Surrogate-model predictions

compound; theory; remark; work of separation [J/m²]
Pm-3n V3Si(111) on Cmcm TlI(001); surrogate r²SCAN+rVV10; this method failed a lab check: work of separation; 1.24